Estimates for ideal, clean interfaces

| crystal | functional | remark | result |
|---|---|---|---|
| Ce(001) on VSi2(11−21) (C40 structure) | estimated r2SCAN+rVV10 | this method has passed no lab check, and failed one on pairs that react | reversible work per unit area to separate the interface into two free surfaces 3 J/m^2 |
| YPt₃(100) (Pm3̄m) with an YB₄(100) (P4/mbm) overlayer | estimated r2SCAN+rVV10 | - | work per unit area to separate the interface into two free surfaces 3.4 J/m^2 |
| HfO₂(110) (Pca2₁) with a Cu₆Sn₅(100) (C2/c) overlayer | estimated r2SCAN+rVV10 | this method failed a lab check: work of separation | work per unit area to separate the interface into two free surfaces 0.9 J/m^2 |
| SrMnO₃(110) (Pm3̄m) with a Nb₃Au(110) (Pm3̄n) overlayer | estimated r2SCAN+rVV10 | this method failed a lab check: work of separation | work per unit area to separate the interface into two free surfaces 3.9 J/m^2 |
| Mo(110) (Im3̄m) with a Pt₂Ge₃(201) (Pnma) overlayer | estimated r2SCAN+rVV10 | - | work per unit area to separate the interface into two free surfaces 3.9 J/m^2 |
| Im-3m Na(110) on Ama2 Sr2SnS4(100) | estimated r2SCAN+rVV10 | this method failed a lab check: work of separation | work per unit area to separate the interface into two free surfaces 0.9 J/m^2 |
| Ni₃B(001) (Pnma) with a Co(111) (Fm3̄m) overlayer | estimated r2SCAN+rVV10 | - | work per unit area to separate the interface into two free surfaces 4.5 J/m^2 |
| Sc₃InN(100) (Pm3̄m) with a Nb₂C(100) (Pnma) overlayer | estimated r2SCAN+rVV10 | - | work per unit area to separate the interface into two free surfaces 3.4 J/m^2 |
| R-3m NaLuS2(10-14) on F-43m ZnS(110) | estimated r2SCAN+rVV10 | - | work per unit area to separate the interface into two free surfaces 0.7 J/m^2 |
| CuI(110) (F4̄3m) with an ErNiSb(110) (F4̄3m) overlayer | estimated r2SCAN+rVV10 | - | work per unit area to separate the interface into two free surfaces 1.5 J/m^2 |
| SrHfO₃(010) (Pnma) with a SrNb₄O₆(001) (P4/mmm) overlayer | estimated r2SCAN+rVV10 | this method failed a lab check: work of separation | work per unit area to separate the interface into two free surfaces 2.9 J/m^2 |
| La(001)–Sr-terminated orthorhombic perovskite-structured SrSnO₃(010) interface | estimated r2SCAN+rVV10 | this method failed a lab check: a work of adhesion's change between two substrates | reversible work per unit area to separate the interface into two free surfaces 1.3 J/m^2 |